Machine-learning estimates for real and hypothetical materials (not simulated directly).

Crystal, Space group, Case, Theory, Remark, Result
trigonal K₄O₅Zn₃, P3, "neutral O vacancy (VO), at the O-rich extreme", ML-r2SCAN meta-GGA, -, defect formation energy 3.86 eV
triclinic Ba₁₃Ru₂(101) surface, P1̄, -, ML-r2SCAN meta-GGA, -, surface energy 0.29 J/m²
"a-Hf–Sr–Al–O (21.5 at.% Hf, 9.8 at.% Sr, 6.4 at.% Al and 62.3 at.% O)", -, -, ML-r2SCAN meta-GGA, a learned potential made the glass, static dielectric constant 15.1
triclinic Al₂Co₂Cu₃MgNi₃, P1̄, -, ML-r2SCAN meta-GGA, -, shear modulus 67 GPa
Sn(100) on NaCl(001) (rock salt structure), -, -, ML-r2SCAN+rVV10, this method failed a lab check, work of separation 0.25 J/m²
monoclinic Ca₅GeP₆Sn(011) surface, P2/c, from the bulk band edges, ML-r2SCAN meta-GGA, -, ionization potential 3.72 eV
tetragonal Al₃PtSc₄, P4/mmm, -, ML-r2SCAN meta-GGA, -, energy of formation -0.68 eV per atom
rhombohedral HfNOZr(112̄0) surface, R3m, -, an ML model of the study of adsorption in HSE06+D4 (starting from r2SCAN's structures), -, adsorption energy of COOH by HSE06+D4 -2.73 eV
Ru(101̄1)/SiO₂(100) (P4₁2₁2) junction, -, -, ML-r2SCAN+rVV10, this method failed a lab check, work of separation 2.58 J/m²
Ag2Nb6VCl18, R-3, -, ML-r2SCAN+U, -, hole mass 5.2 m_e
monoclinic BEu₂IN₂, P2₁/m, -, ML-r2SCAN meta-GGA, -, mean electron mass 0.58 electron masses
trigonal potassium fluorogermanate, P3̄m1, -, ML-r2SCAN+rVV10, -, estimated band gap 7.32 eV
Ba2Zn3Mg5, Ibam, (110) surface, ML-r2SCAN meta-GGA, -, work function 2.92 eV
"AlP/AlAsSb (Sb content 93.75%) heterostructure, strained to In₀.₃₇₅Al₀.₆₂₅As (001)", -, -, ML-HSE06 + spin-orbit coupling, this method failed a lab check, hole barrier from the first layer into the second -1.13 eV
orthorhombic germanium oxide(010) surface, Pbcn, -, ML-r2SCAN meta-GGA, -, ionization potential 8.10 eV
amorphous WSr alloy (atomic ratio W:Sr = 86:14), -, -, ML-r2SCAN meta-GGA, a learned potential made the glass, formation energy 0.57 eV/atom
amorphous ZrLaNiB alloy (atomic ratio Zr:La:Ni:B = 42:22:8:28), -, -, ML-r2SCAN meta-GGA, a learned potential made the glass; the modulus is about 15% above a fully relaxed glass's, Young's modulus 63 GPa
orthorhombic FeS₁₀Sb₂Y₄, Pbcm, "Y_Sb + Sb_Y antisite pair, charge: 0", ML-r2SCAN meta-GGA, -, energy to exchange two nearby atoms 0.50 eV
rhombohedral CoFrPo₂, R3̄m, -, ML-r2SCAN+rVV10, -, hole mass 0.98 m_e
trigonal As₆In₂Ni₅PdSi₂, P321, -, ML-r2SCAN meta-GGA, -, plasma frequency 3.36 eV
Imma Zn2SnO4(001) [spinel (100)] on F-43m InP(100), -, -, ML-r2SCAN+rVV10 with HSE06 band edges, -, valence offset (film less substrate) -1.79 eV
rhombohedral BPd₆, R3̄m, -, ML-r2SCAN meta-GGA, -, energy of formation -0.15 eV per atom
cubic MgPdRhZr(110) surface, F4̄3m, -, ML-DFT (PBEsol), -, surface energy 1.48 J/m²
NiSi₂(110) contact to ML GaS, -, -, ML-r2SCAN+rVV10 with HSE06 band edges, this method failed a lab check, electron barrier 1.08 eV